{"formula": "Sn₀.₄₅Ga₀.₄Zn₀.₁Al₀.₀₅O₁.₆₈ glass", "xc": "ML-DFT (r2SCAN)", "remark": "a learned potential made the glass", "static dielectric constant": 13.3}
{"formula": "Zr₀.₈₅La₀.₁₅O₁.₉₃ glass", "xc": "ML-DFT (r2SCAN)", "remark": "a learned potential made the glass", "static dielectric constant": 24.3}
{"formula": "Si₀.₃₇Ge₀.₂₇Te₀.₂Hf₀.₁₆O₂ glass", "xc": "ML-DFT (r2SCAN)", "remark": "a learned potential made the glass", "static dielectric constant": 8.0}
{"formula": "silicon calcium oxynitride glass (Ca/(Si+Ca) = 0.15, N/(N+O) = 0.62)", "xc": "ML-DFT (r2SCAN)", "remark": "a learned potential made the glass", "static dielectric constant": 8.4}